Predictions of a model fitted to DFT for known or invented materials.

crystal & space group & case & method & remark & result \\
\hline
ordered W$_{0.5}$Mo$_{0.5}$S$_{2}$ & #187 & Nb substitutional on Mo, in the growth regime where the defect forms most readily & ML-r²SCAN+rVV10 with HSE06 band edges & further charges may be stable & formation energy (E$_{F}$ = E$_{g}$/2) -0.4 eV \\
InTi$_{4}$N$_{3}$ & #194 & - & ML-DFT (r2SCAN) & - & intrinsic resistivity at 300 K 54 micro-ohm cm \\
Mg$_{18}$Hg$_{17}$GeS$_{36}$ & #15 & - & ML-r²SCAN+rVV10 & - & CBM effective mass 0.3 m_0 \\
amorphous Sb15Ge20Se34Ga31 & - & - & an ML model of a learned potential & - & mass per unit volume 5.0 g/cm3 \\